Estimated by a model fitted to DFT

formula, symmetry, case, theory, remark, result
wurtzite GaN, P63mc, arsenic atom occupying a nitrogen site paired with a Ni_Ga substitution, ML-predicted HSE06, shallow levels aren't counted, ε(0/-1) − E_V 1.53 eV
zinc-blende BAs, -, C_As-Ga_B pair, surrogate HSE06, -, association energy for C_As(-1) + Ga_B(0) → C_As–Ga_B(-1) 0.46 eV
4H-SiC, -, F at a C site next to Te replacing a Si atom, estimated HSE06, shallow levels aren't counted, thermodynamic charge transition level (+1/0) from the valence band 2.5 eV
zinc-blende GaAs, -, nearest-neighbor pair of substitutional Ga on the As sublattice and substitutional Al on the Ga sublattice, ML-HSE06, -, stabilization energy of the pair in Al_Ga(0) + Ga_As(-1) → Al_Ga–Ga_As(-1) 0.1 eV
TiO2, I41/amd, "As_O–V_O complex in charge state -1, anatase", estimated r2SCAN, -, migration enthalpy 2.88 eV
bixbyite Sc2O3, -, Y substituting for Sc in the first coordination shell of the W-on-Sc substitution, estimated HSE06, -, neutral-state association energy 0.19 eV
monoclinic HfO2, -, "complex of Sn at a Hf site and an extra, interstitial Ni atom", ML-estimated HSE06, -, binding energy of the 0 complex 0.39 eV
zinc-blende ZnSe, F-43m, Cl on Se's site next to interstitial C, ML-HSE06, -, binding energy of the 0 complex 0.95 eV